Properties predicted by machine learning for materials that may not exist (not first-principles results):

Q: What does ML-DFT-HSE06 give for a Li-for-Cd substitution in orthorhombic CdErCsTe₃ [Cmcm, No. 63] (remark: further charges may be stable; 4f levels left out)?
A: The E(0/1-) - E_VBM is 0.1 eV.

Q: What does ML-DFT-r2SCAN give for As and Pd on each other's sites in orthorhombic Co₃Te₄As₂Pd₂ [Cmcm, No. 63] (charge: 0)?
A: The site-exchange energy for two neighboring atoms is 1.5 eV.

Q: What does ML-DFT-r2SCAN give for amorphous Fe74B16C6Nb4 (remark: a learned potential made the glass; the modulus is about 15% above a fully relaxed glass's)?
A: The elastic modulus (E) is 174 GPa.

Task: estimate the ML-DFT-r2SCAN result for a (101̄)-oriented monoclinic ordered Al₂Te₀.₅Se₀.₅ surface [P2₁/m, No. 11].
Answer: γ_surf 0.2 J m-2

Q: What does ML-DFT-r2SCAN give for triclinic Co₂Ir₃Hf₈ [P1̄, No. 2]?
A: The Drude plasma frequency is 2.0 eV.

Q: What does ML-DFT-HSE06 give for an O interstitial in monoclinic C₄HN₇O₃ [P2₁/c, No. 14] (remark: further charges may be stable)?
A: The E(1+/0) - E_VBM is 0.7 eV.

Task: estimate the ML-r2SCAN with HSE06 band edges result for a Nb-for-Ta substitution in monoclinic indium tantalate (InTaO₄) [P2/c, No. 13] (remark: further charges may be stable).
Answer: E(0/1-) - E_VBM 4.7 eV

Task: estimate the ML-DFT-r2SCAN result for a-Al–Mg–Si–O (19.4 at.% Al, 16.9 at.% Mg, 5.9 at.% Si and 57.8 at.% O) (remark: a learned potential made the glass).
Answer: per-atom formation energy -3.0 eV per atom

Task: estimate the ML-r2SCAN+rVV10 with HSE06 band edges result for a vacant Mg site in tetragonal Hg₃Mg₉Na₃SbTe₁₅ [P4̄m2, No. 115] (remark: further charges may be stable).
Answer: E(0/1-) - E_VBM 0.3 eV

Task: estimate the ML-r2SCAN+rVV10 with HSE06 band edges result for the Ni (111)/1L-MoSe₂ contact (remark: this method failed a lab check).
Answer: ΦBn 0.8 eV

Q: What does ML-DFT-r2SCAN give for ScNb on amorphous ZrO2 (remark: a learned potential made the glass; this method failed a lab check)?
A: The effective work function (EWF) is 3.6 eV.

Q: What does ML-DFT-r2SCAN give for Cu2Th3S7 [P1]?
A: The predicted energy band gap is 1.7 eV.

Task: estimate the ML model of a learned potential result for a-Si–Sr–O–N (30.7 at.% Si, 6.3 at.% Sr, 53.5 at.% O and 9.4 at.% N).
Answer: density 2.8 g/cc

Q: What does ML-HSE06 + spin-orbit coupling give for the junction between ZnCdTe (Zn fraction 0.0625) and HgMgTe (Hg fraction 0.5625), (001) orientation, at the in-plane lattice constant of CdTe (remark: this method failed a lab check)?
A: The conduction band offset ΔEc (positive if lower in the first layer) is -0.3 eV.

Q: What does ML-DFT-r2SCAN give for TlV3O8 [P21/m] (remark: without LO-TO splitting)?
A: The highest Γ-point phonon frequency is 1050 cm⁻¹.

Q: What does ML-DD-RSH-CAM give for a vacant Cu site in monoclinic Ga₂Cu₂Te₃Se [C2, No. 5] (remark: further charges may be stable)?
A: The E(0/1-) - E_VBM is 0.0 eV.

Task: estimate the ML-DFT-r2SCAN result for monoclinic GdZr₃H₂CCl₇ [P2₁/m, No. 11].
Answer: high-frequency dielectric constant ε∞ 6.0

Q: What does ML-DFT-r2SCAN give for W₃Mn on top of a-SiO₂ (remark: a learned potential made the glass)?
A: The ideal work of separation with unrelaxed surfaces is 1.8 J m-2.

Q: What does ML-DFT-r2SCAN give for orthorhombic Ga₆CuNi₅ [Cmmm, No. 65]?
A: The ΔHf is -0.3 eV per atom.

Task: estimate the ML-r2SCAN+rVV10 result for amorphous Si53Al37Cu10 oxynitride with 26% N (remark: a learned potential made the glass).
Answer: elastic modulus (E) 133 GPa

Task: estimate the ML-r2SCAN+rVV10 result for Mo (110) in contact with V-terminated V₂AlC (0001) (remark: this method failed a lab check).
Answer: interface separation energy 5.7 J m-2

Q: What does ML-r2SCAN+rVV10 with HSE06 band edges give for P4₂/mnm GeO₂ (110)/I4/mcm Ba₃SiO₅ (112), lattice match 2?
A: The valence band offset ΔEv (positive if lower in the substrate) is -3.3 eV.

Q: What does ML-DFT-r2SCAN give for monoclinic Ni₃Cu₂CoCa₃P₆ [C2/m, No. 12]?
A: The predicted energy band gap is 0.0 eV.

Q: What does ML-DFT-r2SCAN give for a (012)-oriented orthorhombic Au₃MgBa₂ surface [Pmmn, No. 59]?
A: The work function Φ is 2.7 eV.

Task: estimate the ML-r2SCAN+rVV10 result for trigonal PuLiCl₆ [P3̄1m, No. 162].
Answer: electron effective mass m* 15 mₑ

Q: What does ML-DFT-HSE06 give for a (010)-oriented monoclinic BiTl₂RbF₆ surface [P2₁/c, No. 14] (from the bulk band edges)?
A: The valence band maximum below the vacuum level is 6.7 eV.

Q: What does ML-r2SCAN+rVV10 give for Ag (111) in contact with LiF (001) (remark: this method failed a lab check)?
A: The interface separation energy is 0.4 J m-2.

Task: estimate the ML-DFT-r2SCAN result for tetragonal La₈Si₃Ir₂Au₃ [P4/mmm, No. 123].
Answer: ΔHf -0.8 eV per atom

Q: What does ML-r2SCAN+rVV10 give for CuAu (101) in contact with MgF₂ (101) (remark: this method failed a lab check)?
A: The interface separation energy is 0.5 J m-2.

Q: What does ML-DFT-r2SCAN give for the (010) surface of Ba2TiO4 [Cmce]?
A: The valence band maximum below the vacuum level is 3.4 eV.

Task: estimate the ML-HSE06 + spin-orbit coupling result for the junction between AlGaN (Al fraction 0.625) and In₀.₂₅Al₀.₁₈₇₅Ga₀.₅₆₂₅N, (0001) orientation, at the in-plane lattice constant of InN (remark: this method failed a lab check).
Answer: valence band offset ΔEv (positive if lower in the second layer) -0.2 eV

Q: What does ML-HSEsol give for In18GeSb6S35 [Pm]?
A: The predicted energy band gap is 1.2 eV.